# Learned estimates of DFT results for known or invented materials

Crystal	Space group	Case	Functional	Remark	Result
Sc4GeCSb	Cmcm	-	ML-r2SCAN	-	G 55 GPa
intermetallic Sr₃Pt₂Sn₇	Cmmm, #65	-	ML-r2SCAN	-	estimated E_gap 0.00 eV
BaMn₃(CO₃)₄	P4/mmm, #123	-	ML-HSE06	-	estimated E_gap 4.78 eV
1L bismuth oxychloride contacted by palladium (110)	-	-	ML-r2SCAN+rVV10	-	unrelaxed interfacial cleavage energy 0.83 J m⁻²
KVOF3	C2/m	-	ML-r2SCAN+U+rVV10	-	effective mass of a hole (m*_h) 19.7 m_e
BaMg(CO3)2	R-3c	Fe on Mg's site	ML-HSE06	further charges may be stable	(+1/0) defect level above the top of the valence band 2.15 eV
RhGa contact to aluminum nitride (0001̄)	-	-	ML-r2SCAN with HSE06 band edges	this method failed a lab check	barrier height Φ_Bn 2.98 eV
Ba2LuHO3	P31m	-	ML-r2SCAN	-	effective mass of a hole (m*_h) 2.98 m_e
yttrium in silver at 650 K	-	-	ML-r2SCAN	-	intergranular segregation free energy -0.39 eV
Ta–Ti–Ge–Si–O glass (15.4 at.% Ta, 7.1 at.% Ti, 4.9 at.% Ge, 3.4 at.% Si and 69.2 at.% O)	-	-	ML-r2SCAN+rVV10	a learned potential made the glass	energy of formation -2.87 eV per atom
Ta–Hf–O–N glass (15.9 at.% Ta, 15.3 at.% Hf, 65.3 at.% O and 3.4 at.% N)	-	-	ML-r2SCAN+rVV10	a learned potential made the glass	density ρ 8.69 g/cm^3
Y₆Ge₄SiTe	P2₁/m, #11	(100) surface plane	ML-r2SCAN	-	work function 3.84 eV
C₁₄H₂₀Br₃FN₂	C2/c, #15	-	ML-HSE06	-	estimated E_gap 4.10 eV
francium cobalt aluminum fluoride (FrCoAlF₆)	Imma, #74	-	ML-r2SCAN	-	electron band mass 19.3 m_e
amorphous Sn17Ge10Te73	-	-	ML-r2SCAN with HSE06's shift	a learned potential made the glass; this method failed a lab check	estimated optical gap E_opt from Tauc extrapolation 0.33 eV
Fm-3m Al(110) on I-42d CuAlS2(101)	-	-	ML-r2SCAN+rVV10 with HSE06 band edges	this method failed a lab check	barrier height Φ_Bn 1.62 eV